Estimated by a model fitted to DFT

Formula  Functional  Remark  Result
W₅Si₃(100)/LaPb₃(100)  ML-predicted r2SCAN+rVV10  -  work of separation (WoS) 2.14 J/m2
Tm(0001)/HoTl(111)  ML-predicted r2SCAN+rVV10  -  work of separation (WoS) 2.34 J/m2
P4/nmm TmOI(001) on F-43m CdSe(100)  ML-predicted r2SCAN+rVV10  -  work of separation (WoS) 0.23 J/m2
V(110) in contact with Ti-ended Ti₃SiC₂(0001)  ML-predicted r2SCAN+rVV10  this method has passed no lab check, and failed one on pairs that react  interfacial cleavage energy 4.43 J/m2
Fd-3m LaRu2(100) on Fd-3m Ge(100)  ML-predicted r2SCAN+rVV10  this method failed a lab check: work of separation  work of separation (WoS) 2.93 J/m2
Ti₂C(111)/Ti₂GaN(0001)  ML-predicted r2SCAN+rVV10  -  work of separation (WoS) 5.76 J/m2
Pmmn RuB2(100) on Cmce CoGe2(111)  ML-predicted r2SCAN+rVV10  -  work of separation (WoS) 2.7 J/m2
MgSe(100)/PtF₄(010)  ML-predicted r2SCAN+rVV10  -  work of separation (WoS) 1.36 J/m2
ZrN(100)/Be(0001)  ML-predicted r2SCAN+rVV10  -  work of separation (WoS) 2.13 J/m2
Os(0001) on NbSi2(0001) (C40 structure)  ML-predicted r2SCAN+rVV10  this method has passed no lab check, and failed one on pairs that react  interfacial cleavage energy 4.68 J/m2
Zr₅Ge₃(101̄0)/NdPt₂(110)  ML-predicted r2SCAN+rVV10  -  work of separation (WoS) 4.06 J/m2
Cmcm Pd3Te2(021) on C2/m Gd3BiO3(20-1)  ML-predicted r2SCAN+rVV10  this method failed a lab check: work of separation  work of separation (WoS) 2.49 J/m2
NbTe₄(100)/ThGe(100)  ML-predicted r2SCAN+rVV10  -  work of separation (WoS) 1.02 J/m2
Pm-3m YbHg(110) on I4/mmm TiAl3(001)  ML-predicted r2SCAN+rVV10  -  work of separation (WoS) 2.34 J/m2
Ir(001) in contact with TaN-ended Ta₂N(1̄21̄1)  ML-predicted r2SCAN+rVV10  this method has passed no lab check, and failed one on pairs that react  interfacial cleavage energy 6.02 J/m2
I4/mcm Zr2Si(001) on P63/mmc AuSn(10-11)  ML-predicted r2SCAN+rVV10  -  work of separation (WoS) 3.2 J/m2